Output of a DFT surrogate (not first-principles results).

Calculations on AuCrGeSe3 (Cmcm) with ML-r2SCAN meta-GGA yield an e⁻ polaron eff. mass of 0.84 mₑ.

Calculations on ThMgO3 (R-3c) with ML-r2SCAN meta-GGA yield an e⁻ polaron eff. mass of 4.5 mₑ.

Calculations on NbBa2N3 (C2/c) with ML-r2SCAN meta-GGA yield an e⁻ polaron eff. mass of 1.43 mₑ.

Calculations on Na3BAs2 (C2/c) with ML-r2SCAN+rVV10 and r2SCAN yield an e⁻ polaron eff. mass of 1.14 mₑ.

Calculations on TlBi2S4Cl (C2/m) with ML-r2SCAN+rVV10 and r2SCAN yield an e⁻ polaron eff. mass of 0.52 mₑ.

With ML-r2SCAN meta-GGA, we obtain for C14H14O2S (Pc) an e⁻ polaron eff. mass of 5.7 mₑ.

Calculations on TmGeBO5 (P3_1) with ML-r2SCAN meta-GGA yield an e⁻ polaron eff. mass of 0.77 mₑ.

Calculations on Hf2YRbO6 (C2/m) with ML-r2SCAN meta-GGA yield an e⁻ polaron eff. mass of 1.39 mₑ.

With ML-r2SCAN+rVV10 and r2SCAN, we obtain for AlCd2AsS2 (Pmn2_1) an e⁻ polaron eff. mass of 0.167 mₑ.

With ML-r2SCAN meta-GGA, we obtain for Si(SeO3)2 (Pa-3) an e⁻ polaron eff. mass of 1.08 mₑ.

Calculations on RbLaS2 (P63/mmc) with ML-r2SCAN+rVV10 and r2SCAN yield an e⁻ polaron eff. mass of 1.15 mₑ.

Calculations on X1-Y2SiO5 with ML-r2SCAN meta-GGA yield an e⁻ polaron eff. mass of 3.03 mₑ.

Calculations on LaYB6F24 (R-3) with ML-r2SCAN meta-GGA yield an e⁻ polaron eff. mass of 14.0 mₑ.

Calculations on Mg3HgSe4 (Pmn21) with ML-r2SCAN+rVV10 and r2SCAN yield an e⁻ polaron eff. mass of 0.228 mₑ.

With ML-r2SCAN meta-GGA, we obtain for MoAg2I4O14 (C2/c) an e⁻ polaron eff. mass of 6.2 mₑ.

With ML-r2SCAN meta-GGA, we obtain for ScYLa2O6 (P2_1/c) an e⁻ polaron eff. mass of 3.74 mₑ.